ML estimates for known or invented materials (not simulated directly)

1. ScGe on a H-terminated diamond(110) substrate: ML-r²SCAN interface energy 0.31 J/m²
2. MnCoSi on a ZnO(10-10) substrate: ML-r²SCAN interface energy 2.61 J/m²
3. NiAl on a GaAs(001) substrate: ML-r²SCAN interface energy 1.37 J/m²
4. V3Pt on a Ge(110) substrate: ML-r²SCAN interface energy 0.89 J/m²
5. NbIr on an AlP(001) substrate: ML-r²SCAN interface energy 0.93 J/m²
6. Rh on a Cd2SeTe(001) substrate: ML-r²SCAN interface energy 0.89 J/m²
7. Ti3SiC2 on a Si(001) substrate: ML-r²SCAN interface energy 0.81 J/m²
8. Ta2Ni on CdSe(0001): ML-r²SCAN interface energy 0.55 J/m²
9. MgIn on a ZnO(0001) substrate: ML-r²SCAN interface energy -3.75 J/m²
10. ZrB12 on an AlGaN2(000-1) substrate: ML-r²SCAN interface energy 0.35 J/m²
11. IrO2 on an AlN(000-1) substrate: ML-r²SCAN interface energy -3.77 J/m²
12. V3Si on a H-terminated diamond(110) substrate: ML-r²SCAN interface energy 1.50 J/m²
13. PdSn4 on a GaN(10-10) substrate: ML-r²SCAN interface energy 1.31 J/m²
14. HfSi on an In2AsP(001) substrate: ML-r²SCAN interface energy 0.62 J/m²
15. V2H on SiGe(001): ML-r²SCAN interface energy 0.77 J/m²
16. WIr on a GaN(000-1) substrate: ML-r²SCAN interface energy 2.19 J/m²